Approximate values: calculated results with some random noise added.

System: the BiRu/Al2O3 interface (remark: a learned potential made the glass); functional: approximate DFT (r2SCAN); unrelaxed work of adhesion: 0.65 J m⁻².
Note that the approximate r2SCAN+rVV10 rigid work of separation for the TiS2–1L-ZrS3 interface is about 0.09 J m⁻².
What does approximate DFT (r2SCAN) give for the unrelaxed work of adhesion of the crystalline CrTi/ZrO2 interface (remark: a learned potential made the glass)? about 3.7 J m⁻².
At the approximate r2SCAN+rVV10 level, the rigid work of separation for the Td-MoTe2–1L-h-BN interface is 0.4 J m⁻².
The value we adopt for the approximate r2SCAN+rVV10 rigid work of separation of the VS2–1L-Bi2Te3 interface is 0.58 J m⁻².
We report the approximate r2SCAN+rVV10 rigid work of separation for the Al(100)–1L-HfSe2 interface as 0.0 J m⁻².
Note on the Sr3Be/SiO2 interface (remark: a learned potential made the glass): unrelaxed work of adhesion with approximate DFT (r2SCAN) is about 3.44 J m⁻².
Here the unrelaxed work of adhesion for Cu3Ru on amorphous ZrO2 (remark: a learned potential made the glass) is given by approximate DFT (r2SCAN) as about 2.0 J m⁻².
In the approximate DFT (r2SCAN) description of the crystalline Ti3Al/HfO2 interface, with 2 interfacial O atoms per nm² (remark: a learned potential made the glass), the unrelaxed work of adhesion is about 4.20 J m⁻².
For the unrelaxed work of adhesion for AlZr on amorphous Al2O3 (remark: a learned potential made the glass), the approximate DFT (r2SCAN) value is 2.0 J m⁻².
Turning to the Ag(110)–1L-MoSe2 interface, the approximate r2SCAN+rVV10 rigid work of separation amounts to 1.18 J m⁻².
In this work, the rigid work of separation for the ZrC(100)–1L-SnS interface (remark: the sheet didn't stay whole) at the approximate r2SCAN+rVV10 level is 1.01 J m⁻².
Within approximate DFT (r2SCAN), the unrelaxed work of adhesion for the crystalline NbTaN2/HfSiO4 interface, with 2 interfacial O atoms per nm² (remark: a learned potential made the glass) comes to about 2.8 J m⁻².
Turning to the Pd(110)–1L-GaS interface, the approximate r2SCAN+rVV10 rigid work of separation amounts to about 1.22 J m⁻².
With the approximate DFT (r2SCAN) functional, the unrelaxed work of adhesion for the Tl3Ti/Al2O3 interface (remark: a learned potential made the glass) works out to about 1.37 J m⁻².
